Machine-learning estimates, not calculations

## TiAl3(001)/BaAl2O4(0001)
ML-predicted r2SCAN+rVV10 results
remark: this method failed a lab check: work of separation
work of separation (WoS): 1.58 J m⁻²

## TiTc(111)/TiRu(111)
ML-predicted r2SCAN+rVV10 results
work of separation (WoS): 6.86 J m⁻²

## MoP(10-10)/Te(10-10)
ML-predicted r2SCAN+rVV10 results
remark: this method failed a lab check: work of separation
work of separation (WoS): 0.57 J m⁻²

## Ir(001) on V-ended SrVO3(001) (cubic perovskite structure)
ML-predicted r2SCAN+rVV10 results
remark: this method has passed no lab check, and failed one on pairs that react
interfacial cleavage energy: 2.18 J m⁻²